Estimated by a model fitted to DFT

ML-predicted r2SCAN run on SiC (space group F-43m), Nb_Si bound to a nearest-neighbour Si vacancy [-2], 3C finished: migration barrier = 3.78 eV
estimated r2SCAN run on GaP, Ru interstitial in the +2 charge state, zinc-blende finished: hopping barrier for long-range diffusion = 1.4 eV